amorphous LuTaO4 on GaN / ML-r²SCAN with hybrid band edges (remark: a learned potential made the glass; this method failed a lab check) / electron injection barrier: 1.62 eV
amorphous SnₓSi₁₋ₓO₂ (x = 0.8)–4H-SiC interface / ML-r²SCAN with hybrid band edges (remark: a learned potential made the glass; this method failed a lab check) / electron injection barrier: -1.57 eV
amorphous Zr0.7Sc0.3O1.85 on GaN / ML-r²SCAN with hybrid band edges (remark: a learned potential made the glass; this method failed a lab check) / electron injection barrier: 1.43 eV
amorphous Si0.7Hf0.3O1.71N0.19 on Si / ML-r²SCAN with hybrid band edges, after melting in r²SCAN (remark: this method failed a lab check) / electron injection barrier: 2.20 eV
amorphous Sc₂O₃–InGaAs₂ interface / ML-r²SCAN with hybrid band edges (remark: a learned potential made the glass; this method failed a lab check) / electron injection barrier: 2.72 eV
amorphous Ta0.9Ge0.1O2.45 on Ge / ML-r²SCAN with hybrid band edges (remark: a learned potential made the glass; this method failed a lab check) / electron injection barrier: 1.61 eV
amorphous ZnO–4H-SiC interface / ML-r²SCAN with hybrid band edges (remark: a learned potential made the glass; this method failed a lab check) / electron injection barrier: -1.85 eV
amorphous Sr₀.₇Nb₀.₃O₁.₄₅–monolayer MoS₂ interface / ML-r²SCAN with hybrid band edges (remark: a learned potential made the glass; this method failed a lab check) / electron injection barrier: 3.30 eV